These calculated values have been blurred a little, so none is exact

| Compound | Space group | Case | Method | Result |
|---|---|---|---|---|
| α-Al2O3 | - | nearest-neighbour configuration of one C atom in place of a host O atom and Ti substituting for Al | approximate HSE06 | binding energy for all-neutral constituents 1.85 eV |
| monoclinic HfO2 | P21/c | tin substituting for hafnium next to interstitial copper | approximate HSE06 | +2/+1 level, VBM-referenced 2.77 eV |
| wurtzite GaN | - | Li at a site normally held by Ga with B occupying one Ga site as its nearest neighbour | approximate HSE06 | fixed-charge binding energy for B_Ga(0) + Li_Ga(0) → B_Ga–Li_Ga(0) 0.77 eV |
| HfZrO4 | Pc | one La atom in place of a host Hf atom in the first coordination shell of a vacancy left by a missing O atom, an ordered alloy | approximate HSE06 | binding energy with the Fermi level at mid-gap 1.3 eV |